Y2RhAu3Ga4 (P-4m2) was studied in ML-DFT-r2SCAN, where its bulk resistivity × electron mean free path equals 14.3 ×10⁻¹⁶ Ω m².

Ca4Au3Al (Pmm2) was studied in ML-DFT-r2SCAN, where its bulk resistivity × electron mean free path equals 17.7 ×10⁻¹⁶ Ω m².

Mg4InSnIr14Pt6 (R-3, No. 148) was studied in ML-DFT-r2SCAN, where its bulk resistivity × electron mean free path equals 18.7 ×10⁻¹⁶ Ω m².

ZrNb14Sb (P4/mmm) was studied in ML-DFT-r2SCAN, where its bulk resistivity × electron mean free path equals 8.5 ×10⁻¹⁶ Ω m².

Dy6In2C (Fm-3m, No. 225) was studied in ML-DFT-r2SCAN, where its bulk resistivity × electron mean free path equals 28.3 ×10⁻¹⁶ Ω m².

VBe2C2 (P63/mmc) was studied in ML-DFT-r2SCAN, where its bulk resistivity × electron mean free path equals 16.1 ×10⁻¹⁶ Ω m².

Within ML-DFT-r2SCAN, ScRuSnIn (F-43m) is found to have a bulk resistivity × electron mean free path of 17.8 ×10⁻¹⁶ Ω m².

SrMg3InAgAu9 (P4mm, No. 99) was studied in ML-DFT-r2SCAN, where its bulk resistivity × electron mean free path equals 15.1 ×10⁻¹⁶ Ω m².

Within ML-DFT-r2SCAN, Ti6ZnAl5 (Cmmm, No. 65) is found to have a bulk resistivity × electron mean free path of 15.5 ×10⁻¹⁶ Ω m².

La3Pt2Ga (P-3m1, No. 164) was studied in ML-DFT-r2SCAN, where its bulk resistivity × electron mean free path equals 19.0 ×10⁻¹⁶ Ω m².

Within ML-DFT-r2SCAN, MnCu5Pt2 (Pbam, No. 55) is found to have a bulk resistivity × electron mean free path of 14.6 ×10⁻¹⁶ Ω m².

Ba3Pd3Al (C2/m, No. 12) was studied in ML-DFT-r2SCAN, where its bulk resistivity × electron mean free path equals 35.3 ×10⁻¹⁶ Ω m².

Within ML-DFT-r2SCAN, ZnGa2Ni10Rh20 (P-3m1) is found to have a bulk resistivity × electron mean free path of 10.7 ×10⁻¹⁶ Ω m².

Lu5Ni2In4 (Pbam, No. 55) was studied in ML-DFT-r2SCAN, where its bulk resistivity × electron mean free path equals 20.9 ×10⁻¹⁶ Ω m².

Ru2RhZn8 (C2/m) was studied in ML-DFT-r2SCAN, where its bulk resistivity × electron mean free path equals 19.1 ×10⁻¹⁶ Ω m².

Within ML-DFT-r2SCAN, TaV5C3 (C2/m, No. 12) is found to have a bulk resistivity × electron mean free path of 12.6 ×10⁻¹⁶ Ω m².

SmAg2In4 (Pnma, No. 62) was studied in ML-DFT-r2SCAN, where its bulk resistivity × electron mean free path equals 26.0 ×10⁻¹⁶ Ω m².

Within ML-DFT-r2SCAN, ScFeCu2 (Pnma) is found to have a bulk resistivity × electron mean free path of 22.2 ×10⁻¹⁶ Ω m².

Au2YZn (Fm-3m, No. 225) was studied in ML-DFT-r2SCAN, where its bulk resistivity × electron mean free path equals 9.8 ×10⁻¹⁶ Ω m².

Hf4CoCu3 (Pmm2, No. 25) was studied in ML-DFT-r2SCAN, where its bulk resistivity × electron mean free path equals 20.4 ×10⁻¹⁶ Ω m².

Within ML-DFT-r2SCAN, MgRh6Si (P4/mmm, No. 123) is found to have a bulk resistivity × electron mean free path of 8.6 ×10⁻¹⁶ Ω m².

Within ML-DFT-r2SCAN, MgMn3Ge2 (P4mm, No. 99) is found to have a bulk resistivity × electron mean free path of 27.6 ×10⁻¹⁶ Ω m².

Pd4AuZn5 (P4/mmm, No. 123) was studied in ML-DFT-r2SCAN, where its bulk resistivity × electron mean free path equals 10.9 ×10⁻¹⁶ Ω m².

Within ML-DFT-r2SCAN, CrPd14In (Cmmm, No. 65) is found to have a bulk resistivity × electron mean free path of 9.6 ×10⁻¹⁶ Ω m².

Ti2MnCo2CuAl2 (P4/nmm, No. 129) was studied in ML-DFT-r2SCAN, where its bulk resistivity × electron mean free path equals 21.9 ×10⁻¹⁶ Ω m².

Mg3Al2In2 (Cmc21) was studied in ML-DFT-r2SCAN, where its bulk resistivity × electron mean free path equals 12.1 ×10⁻¹⁶ Ω m².

NiIn4P3 (R3m, No. 160) was studied in ML-r2SCAN+rVV10, where its bulk resistivity × electron mean free path equals 39.4 ×10⁻¹⁶ Ω m².

Within ML-DFT-r2SCAN, Y2ScZn3 (P-3m1, No. 164) is found to have a bulk resistivity × electron mean free path of 14.3 ×10⁻¹⁶ Ω m².

Within ML-DFT-r2SCAN, ScZrGe2 (Cmcm) is found to have a bulk resistivity × electron mean free path of 24.0 ×10⁻¹⁶ Ω m².

IrAu2Zn8 (P2, No. 3) was studied in ML-DFT-r2SCAN, where its bulk resistivity × electron mean free path equals 15.3 ×10⁻¹⁶ Ω m².

Within ML-DFT-r2SCAN, HfTaPt4 (F-43m, No. 216) is found to have a bulk resistivity × electron mean free path of 17.4 ×10⁻¹⁶ Ω m².

Ba8Ni3Si43 (R32, No. 155) was studied in ML-DFT-r2SCAN, where its bulk resistivity × electron mean free path equals 68 ×10⁻¹⁶ Ω m².